Estimates for ideal, clean interfaces

compound  method  work of separation [J m⁻²]
Pt<sub>2</sub>Si(101) (I4/mmm) with a Ni<sub>3</sub>C(11-23) (R-3c) overlayer  surrogate r²SCAN+rVV10  3.03